Machine-learning estimates for materials that may not exist

Task: estimate the ML-r2SCAN result for Al2CO6Sr (space group P1, No. 1).
Answer: linear pressure coefficient of E_g 43 meV/GPa

Q: What does ML-r2SCAN+U+rVV10 shifted to the HSE06 gap give for Ag2Br6MgV (space group P-3m1, No. 164)?
A: The direct absorption coefficient at 589 nm is 0.0 per μm.